# Approximate values from a learned model for materials that may not exist (not calculations)

crystal	symmetry	case	method	surface energy per unit area [J m⁻²]
Sr4GeP5	P-62m	(11-20) facet	ML-r2SCAN+rVV10	0.8
AcTiTaO6	P4mm	(110) surface	ML-r²SCAN	1.0
BaCdSb2	Pnma	(4 0 1) facet	ML-r²SCAN	0.5
HfZrTe2IrRu2Se	P-1	(1 -1 0) facet	ML-r²SCAN	0.7
V2Co3Si	P63/mmc	(11-23) facet	ML-r²SCAN	2.6
TaMo2N3	P4/nmm	(1 1 0) facet	ML-r²SCAN	1.8
Cd3GeSbAt2I3	P21/c	(100) surface	ML-r2SCAN+rVV10	0.2
Pt3Rh2Se10	P-3m1	(10-12) surface	ML-r2SCAN+rVV10	0.8